Surrogate-model predictions

Q: What does ML-HSE06 give for a single Se atom replacing O paired with P at a site normally held by Al at nearest-neighbour distance in corundum (Al2O3)?
A: The binding energy of the pair in charge state +4 is -0.91 eV.

Task: estimate the ML-estimated HSE06 result for a complex of interstitial silicon and a silicon atom at an interstitial site in silicon.
Answer: association energy for Si_i(0) + Si_i(0) → Si_i–Si_i(0) 3.64 eV

Q: What does ML-estimated HSE06 give for a single Ga atom replacing Si in the first coordination shell of P occupying one Hf site in hafnon, HfSiO4 (remark: shallow levels aren't counted)?
A: The transition level above valence band (+2/+1) is 0.07 eV.

Task: estimate the ML-predicted HSE06 hybrid DFT result for a complex of an interstitial H atom and an interstitial vanadium atom in diamond-cubic germanium (remark: shallow levels aren't counted).
Answer: (1+/0) charge transition level above the VBM 0.43 eV

Q: What does ML-estimated r2SCAN give for the -1 state of Co(C) diffusing via V(C) in diamond?
A: The hopping barrier for long-range diffusion is 7.17 eV.

Q: What does ML-estimated r2SCAN give for migration of interstitial titanium in Si3N4 (P63/m) (β-phase, charge +1)?
A: The migration barrier is 0.9 eV.

Q: What does surrogate HSE06 give for Li on Zn's site next to interstitial Ni in wurtzite ZnO (remark: shallow levels aren't counted)?
A: The CBM-referenced depth of ε(+1/0) is 0.88 eV.

Task: estimate the ML-HSE06 result for the 1NN complex of the Sn-on-C substitution with La at a site normally held by Si in 3C-SiC.
Answer: complex binding energy, La_Si(+1) + Sn_C(+2) → La_Si–Sn_C(+3) 1.52 eV

Q: What does ML-estimated HSE06 give for Nb on Ga's site next to Si on Ga's site in 3C-GaP?
A: The binding energy (attraction positive) for Nb_Ga(0) + Si_Ga(+1) → Nb_Ga–Si_Ga(+1) is 0.13 eV.

Task: estimate the estimated HSE06 result for the Zn_O-Zr_In pair in InGaZnO4 (P2/m) (an ordered alloy).
Answer: charge-neutral pair binding energy 1.08 eV

Q: What does ML-predicted HSE06 give for the 1NN complex of the Sn-on-Si substitution with Fe substituting for Si in α-quartz SiO2 (remark: shallow levels aren't counted)?
A: The ε(-1/-2) − E_V is 7 eV.

Task: estimate the surrogate HSE06 result for the C_Al-O_N pair in wurtzite AlN (P63mc) (remark: shallow levels aren't counted).
Answer: transition level above valence band (0/-2) 4.45 eV

Q: What does ML-predicted HSE06 give for a complex of C occupying one O site and one C atom in place of a host O atom at nearest-neighbour separation in tetragonal GeO2?
A: The binding energy (positive if they attract) (C_O(0) + C_O(+1) → C_O–C_O(+1)) is 4.32 eV.

Q: What does estimated HSE06 give for Ba on Hf's site next to Se on O's site in monoclinic HfO2 (remark: shallow levels aren't counted)?
A: The 0/-2 ionization level above the VBM is 2.6 eV.

Task: estimate the ML-HSE06 result for substitutional Ti on the B sublattice beside a Sb_B substitution in zinc-blende BAs.
Answer: binding energy (positive if they attract) (Sb_B(+1) + Ti_B(0) → Sb_B–Ti_B(+1)) 0.29 eV

Q: What does ML-estimated HSE06 give for a N interstitial beside substitutional Si on the Ti sublattice in anatase TiO2 (remark: shallow levels aren't counted)?
A: The 0/-1 thermodynamic level (from VBM) is 2.63 eV.